Q: What does ML-r2SCAN+rVV10 give for amorphous Si0.67Sn0.33O1.11N0.6 (remark: a learned potential made the glass)?
A: The modulus of elasticity is 112 GPa.

Task: estimate the ML-r2SCAN+rVV10 result for amorphous La2O3–ZrO2–HfO2 (28.2 mol% La2O3, 50 mol% ZrO2, 21.8 mol% HfO2) (remark: a learned potential made the glass).
Answer: modulus of elasticity 108 GPa

Q: What does ML-r2SCAN+rVV10 give for amorphous Hf41Al35Ta24 oxide (remark: a learned potential made the glass)?
A: The modulus of elasticity is 136 GPa.

Q: What does ML-r2SCAN+rVV10 give for amorphous Zr67Bi33 oxide (remark: a learned potential made the glass)?
A: The modulus of elasticity is 97 GPa.

Q: What does ML-r2SCAN+rVV10 give for amorphous Ta2O5-MgO-GeO2 (molar ratio 61.3:22.6:16.1) (remark: a learned potential made the glass)?
A: The modulus of elasticity is 94 GPa.

Task: estimate the ML-r2SCAN+rVV10 result for amorphous MgO–Al2O3–ZrO2–SiO2 (46.7 mol% MgO, 19.8 mol% Al2O3, 26.3 mol% ZrO2, 7.2 mol% SiO2) (remark: a learned potential made the glass).
Answer: modulus of elasticity 130 GPa

Task: estimate the ML-r2SCAN+rVV10 result for amorphous Ta2O5–Sc2O3–TiO2–La2O3 (42.6 mol% Ta2O5, 26.1 mol% Sc2O3, 26.1 mol% TiO2, 5.2 mol% La2O3) (remark: a learned potential made the glass).
Answer: modulus of elasticity 107 GPa

Q: What does ML-r2SCAN+rVV10 give for amorphous GeO2-TiO2 (molar ratio 91:9) (remark: a learned potential made the glass)?
A: The modulus of elasticity is 43.9 GPa.

Q: What does ML-r2SCAN+rVV10 give for amorphous Si0.94Al0.06O1.53N0.29 (remark: a learned potential made the glass)?
A: The modulus of elasticity is 95 GPa.

Task: estimate the ML-r2SCAN+rVV10 result for amorphous In2O3–SnO2–Ga2O3–WO3 (34.8 mol% In2O3, 48.2 mol% SnO2, 7.1 mol% Ga2O3, 9.9 mol% WO3) (remark: a learned potential made the glass).
Answer: modulus of elasticity 110 GPa

Task: estimate the ML-r2SCAN+rVV10 result for amorphous SiO2–Ta2O5 (71.8 mol% SiO2, 28.2 mol% Ta2O5) (remark: a learned potential made the glass).
Answer: modulus of elasticity 72 GPa

Q: What does ML-r2SCAN+rVV10 give for amorphous Al2O3–B2O3–Na2O–SiO2 (29.3 mol% Al2O3, 24.1 mol% B2O3, 19 mol% Na2O, 27.6 mol% SiO2) (remark: a learned potential made the glass)?
A: The modulus of elasticity is 57 GPa.

Task: estimate the ML-r2SCAN+rVV10 result for amorphous Te47Zr40Se13 (remark: a learned potential made the glass).
Answer: modulus of elasticity 43.6 GPa

Q: What does ML-r2SCAN+rVV10 give for amorphous P0.57Al0.43O1.15N0.62 (remark: a learned potential made the glass)?
A: The modulus of elasticity is 130 GPa.

Task: estimate the ML-r2SCAN+rVV10 result for amorphous SiO2–BaO–B2O3–La2O3 (49.1 mol% SiO2, 31.1 mol% BaO, 13.8 mol% B2O3, 6 mol% La2O3) (remark: a learned potential made the glass).
Answer: modulus of elasticity 52.2 GPa

Q: What does ML-r2SCAN+rVV10 give for amorphous Hf68Lu16Zr16 oxide (remark: a learned potential made the glass)?
A: The modulus of elasticity is 143 GPa.